magnesium molybdenum nitride MgMoN (P4/nmm, #129), N vacancy hopping, path: the easiest by ML-r2SCAN on a learned potential's paths → barrier height for migration 2.37 eV